Surrogate-model predictions

4H-SiC, selenium replacing a silicon atom next to an yttrium atom occupying a carbon site
functional: ML-HSE06
binding energy (positive if they attract) (Fermi level at mid-gap): 2.17 eV